Estimates, from a fitted model

For each compound: ML-estimated direct band-gap energy [electron-volts]; ML-estimated dielectric constant; ML-estimated band gap [eV]; ML-estimated high-frequency relative permittivity
Li10SiBi2O10 4.4 15 3.76 3.6
In9Ga4As13 0.78 15 0.59 12
TiBiRh 1.9 30 1.17 19
AgZnAlTe3 2.0 10 2.04 7.3
Cd2Si 1.1 23 0.51 17
BaCu3Ge4O12 3.0 10 2.65 3.6
K2SnI4 2.4 14 2.09 4.7
ZrIrSb0.94P0.06 1.8 20 1.87 14
GaBiC3H9Cl3 4.4 5.8 3.55 3.1
K2Sr2ZnS4 3.7 10 3.55 4.0
Sr2Tl4GeS6 2.3 21 2.24 6.4
InCl0.2Br0.8 2.2 41 2.03 6.8
Si3Sb3Ir 1.1 23 0.77 19
AsCl5 3.2 4.6 3.05 3.4
LiTmP2Se6 2.3 12 1.94 6.8
Al2Tl2SeS3 2.3 24 2.54 6.2
Ti3Sb3HCl4 1.3 18 0.94 9
Li2PdC2 1.9 11 1.93 6.6
Zr0.3Hf0.7Se2 1.6 38 1.04 9
Sr6Y2Ti4O17 4.0 70 3.61 4.5
PrGaTe3 (space group Pnma) 0.9 19 0.56 11
EuSe3 (space group P-42_1m) 0.9 14 0.87 10
Ag2GeO3 1.7 9 1.96 4.3
SrCdCl4 6.4 8 5.54 3.0